Properties predicted by machine learning for real and hypothetical materials

Crystal	Space group	Method	Bulk modulus [GPa]
BaPt2As2	I4/mmm	ML-r²SCAN	83
Ta2Fe3GaAs	R3m	ML-r²SCAN	219
TaW6Ni	P4/mmm	ML-r²SCAN	292
Ti4W2Ge3C3	C2/c	ML-r²SCAN	194